Learned estimates of DFT results for materials that may not exist (not calculations):

When AlGaSb2 (Pmn21, orthorhombic) is calculated with ML-r2SCAN+rVV10 and r2SCAN, the total infrared absorption intensity is 561 km/mol.

When ZnInVF6 (Imma) is calculated with ML-r2SCAN shifted to the HSE06 gap, the α_dir(589 nm) is 0.0 per μm.

We ran ML-r2SCAN shifted to the HSE06 gap on NbAlZn2O6 (C2/c, monoclinic) and found that its constringence is 30.4.

We ran ML-r2SCAN on Be2Ge2SP3 (C2, monoclinic) and found that its net magnetic moment μ is 0.000 μB/atom.